ML-r²SCAN+rVV10 with HSE06 band edges predicts that a film of K(110) on NaF(110) (rock salt type) has a Schottky barrier Φn of 1.6 eV. ML-r2SCAN gives Zr₂Th₂C₃(120) (P2, #3) an E_vac − EF of 2.8 eV. ML-r2SCAN predicts that Fe₂Re₃Pt₅(112̄) (Cm, #8) has a γ_surf of 2.2 J/m^2. ML-r2SCAN gives a solid solution of cadmium in palladium at a temperature of 800 K an intergranular segregation free energy of -0.1 eV. ML-r2SCAN gives RbVZn2F8 (Cmmm) a conduction-band effective mass of 30 m0. ML-r²SCAN+rVV10 with HSE06 band edges gives P63/m Si3N4(0001) on P21/c LaNbO4(001) a band offset VBM(film) − VBM(substrate) of 2.4 eV. ML-r²SCAN+rVV10 predicts that C14H32BaN10O16 (P-1) has an estimated bandgap energy of 3.5 eV. ML-r2SCAN predicts that Ce₅AcN₆(101) (C2/m, #12) has an E_vac − EF of 2.0 eV. ML-r²SCAN, averaged at 300 K, over all directions gives MgZnBeS3 (R3m) a mean hole effective mass mh* of 1.0 m0. ML-HSE06 with spin–orbit coupling predicts that AlAs₀.₆₈₇₅Sb₀.₃₁₂₅/In₀.₇₅Al₀.₂₅As₀.₃₁₂₅P₀.₆₈₇₅ on a (001) InP substrate (remark: this method failed a lab check) has a band offset VBM(first layer) − VBM(second layer) of 0.3 eV. ML-r2SCAN gives amorphous FeNiSiB (atomic ratio Fe:Ni:Si:B = 35:30:10:25) (remark: a learned potential made the glass) a density ρ of 7.2 g/cc. ML-PBEsol gives Cd₄Re₂₅O₄₀(100) (P2/m, #10) an E_vac − EF of 4.9 eV. ML-r2SCAN gives Hf₅Si₃/Si(110), with segregated Sb an energy per unit interface area of 1.0 J/m^2. ML-r²SCAN+rVV10 gives amorphous Zn₁₃.₃Zr₁₂.₁Bi₉.₆Ba₆.₇O₅₈.₄ (remark: a learned potential made the glass) a density ρ of 6.3 g/cc. ML-r²SCAN+rVV10 with HSE06 band edges gives an orthorhombic InS(101)/hexagonal MoS₂(0001) stack a band offset VBM(film) − VBM(substrate) of 0.2 eV. ML-r²SCAN+rVV10 gives a film of Pb(111) on GeO₂(100) (rutile structure) (remark: this method failed a lab check) a reversible work per unit area to separate the interface into two free surfaces of 0.4 J/m^2. ML-HSE06 predicts that the Si_Al defect in AgMg₂AlTe₄ (I4̄2m, #121) (remark: further charges may be stable) has an E(0/−) - E_VBM of 1.9 eV. ML-r²SCAN with HSE06's shift gives amorphous Hf₁₅.₃Ta₁₁.₂Sr₇.₅O₆₆ (remark: a learned potential made the glass; this method failed a lab check) an estimated E_Tauc of 5.1 eV. ML-r²SCAN+rVV10 with HSE06 band edges predicts that the Geᵢ defect in SnGeS₂ (R3m, #160) (in the growth that favours it most) (remark: further charges may be stable) has a formation energy for EF in the middle of the band gap of 1.7 eV. ML-r2SCAN gives LaYPd₂Ga₂(0001) (P3̄m1, #164) a γ_surf of 1.2 J/m^2. ML-r2SCAN gives Sr8AlGa7O20 (I4cm) a bulk modulus K of 110 GPa. ML-r²SCAN+rVV10 with HSE06 band edges gives C2/m CuAl(10-1) on R-3m Ca2Pt3O8(0001) (remark: this method failed a lab check) a Schottky barrier Φn of 1.0 eV. ML-r²SCAN with HSE06 band edges predicts that YAg on AlGaSb2(001) (remark: this method failed a lab check) has a Schottky barrier Φn of 0.2 eV. ML-r2SCAN predicts that a dilute Ca solute in Mo (Im-3m) has a solution energy E_sol (elemental solute reference) of 2.9 eV. ML-r²SCAN+U predicts that BaAc₂Mn₂O₇ (I4/mmm, #139) has a plasma energy of 2.2 eV. ML-r²SCAN+rVV10 predicts that RhV2S6 (Immm) has a shear modulus of 33 GPa. ML-r²SCAN+rVV10 with HSE06 band edges predicts that the face-centered cubic Au(111)/monoclinic In₂Ge₂O₇(110) contact (remark: this method failed a lab check) has a Schottky barrier Φn of 0.7 eV. ML-r²SCAN+D4 predicts that Y₄S₃(101̄1) (R3̄m, #166) has an E_vac − EF of 3.1 eV. ML-r²SCAN+rVV10 with HSE06 band edges gives the NaCl-type PaN(111)/cubic SiC₂N₄(111) contact (remark: this method failed a lab check) a Schottky barrier Φn of 2.2 eV. ML-r²SCAN+rVV10 gives 4H-CdBr₂(0001) [4H polytype] covered by tetragonal Mo₅Si₃(110) (remark: this method failed a lab check) a work per unit area to separate the interface into two free surfaces of 0.5 J/m^2. ML-r²SCAN+rVV10 with HSE06 band edges predicts that monolayer GeSe on ZrSiSe (remark: this method failed a lab check) has a Schottky barrier Φn of 1.5 eV. ML-r2SCAN gives Ba₆Sr₃Ga₂Mo₃O₂₁ (C2/c, #15) a hole mass of 5 m0.